These calculated values have been blurred a little, so none is exact

Formula; Symmetry; System; Method; Remark; Result
AlN; P63mc; Zn atom at an interstitial site with charge 0, wurtzite; approximate r2SCAN; -; migration enthalpy (within the (0 0 1) plane) 0.14 eV
zinc-blende ZnS; -; Al substituting Zn and migrating via a Zn vacancy, q = -1; approximate r2SCAN; -; hopping barrier for long-range diffusion (in all three dimensions) 1.76 eV
LaAlO3; R-3c; Au_i in the +3 charge state, rhombohedral; approximate r2SCAN; -; hopping barrier for long-range diffusion (in all three dimensions) 3.24 eV
AlAs; F-43m; interstitial Cl with charge -1, zinc-blende; approximate r2SCAN; r2SCAN's barrier changed by -0.40 eV from the smaller supercell to the larger, so it may not be converged in the cell's size; migration barrier (in all three dimensions) 1.18 eV
BN; F-43m; interstitial Pd atom in charge state +2, zinc-blende, unpaired electrons: 2; approximate HSE06; "If the spin changes on the way, to 0 unpaired electrons, the barrier in r2SCAN could be as low as 2.29 eV; In HSE06 the form with 0 unpaired electrons is 0.10 eV lower, and its own barrier is 2.36 eV"; long-range migration barrier (in all three dimensions) 2.71 eV
SiC; -; -1 state of F_i, 4H; approximate r2SCAN; -; hopping barrier for long-range diffusion (within the (0 0 1) plane) 2.38 eV
BAs; F-43m; Ge on the B site paired with a B vacancy carrying total charge -2, zinc-blende; approximate r2SCAN; -; energy barrier for diffusion (excluding formation) (in all three dimensions) 3.75 eV
bixbyite Y2O3; -; -3 state of substitutional B on the Y sublattice diffusing with a Y vacancy; approximate HSE06; -; long-range migration barrier (in all three dimensions) 2.05 eV
Al2O3; C2/m; vanadium migration by the interstitial mechanism, θ-phase, charge +2, unpaired electrons: 3; approximate HSE06; "r2SCAN's barrier changed by +0.36 eV from the smaller supercell to the larger, so it may not be converged in the cell's size; By the program's test, r2SCAN's top is a crossing of two electronic states, and not a smooth saddle"; migration energy along [0 1 0] 1.33 eV
GaP; F-43m; C atom at an interstitial site, q = 0, zinc-blende; approximate r2SCAN; -; diffusion barrier (in all three dimensions) 0.37 eV
WS2; -; In_int, q = +1, bulk 2H; approximate HSE06; r2SCAN's barrier changed by -0.28 eV from the smaller supercell to the larger, so it may not be converged in the cell's size; migration barrier (within the (0 0 1) plane) 1.3 eV
ZrO2; P42/nmc; interstitial copper diffusion, tetragonal, charge +1; approximate r2SCAN; "r2SCAN's barrier changed by -1.79 eV from the smaller supercell to the larger, so it may not be converged in the cell's size; With this defect the whole of the smaller supercell can distort from the tetragonal structure, and fall in r2SCAN by 0.7 eV; The lowest form's or the saddle's largest moves, in the smaller cell and then in HSE06, add up to over 0.8 Å, so HSE06's value is less sure"; migration enthalpy (in all three dimensions) 1.97 eV